Learned estimates of DFT results for real and hypothetical materials (not first-principles results).

At the ML-r²SCAN+U level, MnTi(P2O7)2 (P1, triclinic) shows a lead of parallel spins over the best other order of 0 meV per magnetic atom.
According to ML-DFT-r2SCAN, In6Mo5O21 (P-1) has a lead of parallel spins over the best other order of -2 meV per magnetic atom.
According to ML-r²SCAN+rVV10, Gd2U4O15 (P21/c) has a lead of parallel spins over the best other order of -1 meV per magnetic atom.
At the ML-r²SCAN+U level, Sr2CoTeO6 (R-3, rhombohedral) shows a lead of parallel spins over the best other order of -17 meV per magnetic atom.
At the ML-BEEF-vdW level, Cu5Al6 (I4/mmm, tetragonal) shows a lead of parallel spins over the best other order of 1 meV per magnetic atom.
According to ML-r²SCAN+rVV10, GdNiIn (P-62m, hexagonal) has a lead of parallel spins over the best other order of -1 meV per magnetic atom.
At the ML-DFT-r2SCAN level, Y14CoPd4 (P2_1, monoclinic) shows a lead of parallel spins over the best other order of 0 meV per magnetic atom.
According to ML-DFT-r2SCAN, Ba7Cr8PoO32 (P1, triclinic) has a lead of parallel spins over the best other order of 0 meV per magnetic atom.
At the ML-r²SCAN+U level, nickel(II) antimonate (P222, orthorhombic) shows a lead of parallel spins over the best other order of -3 meV per magnetic atom.
According to ML-PBE0, CoInF5 (Immm, orthorhombic) has a lead of parallel spins over the best other order of -5 meV per magnetic atom.
At the ML-r²SCAN+U+rVV10 level, YMnBO5 (P2_1/c, monoclinic) shows a lead of parallel spins over the best other order of -7 meV per magnetic atom.
According to ML-DFT-r2SCAN, Mg4Ti3VC8 (P6_3/mmc, hexagonal) has a lead of parallel spins over the best other order of -5 meV per magnetic atom.